ML-r2SCAN gives ZrRu2/SiGe (100) a γ_int of -0.03 J m⁻².
ML-r2SCAN gives glassy Si0.69P0.27Hf0.04Ox (remark: a learned potential made the glass) a zero-frequency dielectric constant of 4.32.
ML-HSE06 + spin-orbit coupling gives the junction between Al0.1875In0.8125P and Cd0.3125Zn0.6875S on InP(001) (remark: this method failed a lab check) a VBO (In0.8125Al0.1875P − Zn0.6875Cd0.3125S) of 0.60 eV.
ML-r2SCAN predicts that the (001) surface of Ir6BeGa4Al (space group P21) has a WF of 4.96 eV.
ML-r2SCAN gives rhombohedral Sr4AlB2PPt12 (space group R-3m) a formation energy per atom of -0.87 eV per atom.
ML-r2SCAN predicts that glassy Zr0.47Ti0.38Lu0.09Nb0.06Ox (remark: a learned potential made the glass) has a zero-frequency dielectric constant of 24.5.
ML-r2SCAN+rVV10 with HSE06 band edges predicts that BiO2 (100) [C2/c] on a Sr4As2O (001) [I4/mmm] substrate has a VBO (BiO2 − Sr4As2O) of -2.04 eV.
an ML model of a dielectric-dependent hybrid + spin-orbit coupling predicts that La0.5Bi0.5Al0.75Sc0.25O3/NaSbO3 on La0.5Bi0.5Al0.75Sc0.25O3(001) (remark: this method failed a lab check) has a CBO (NaSbO3 − La0.5Bi0.5Al0.75Sc0.25O3) of -1.66 eV.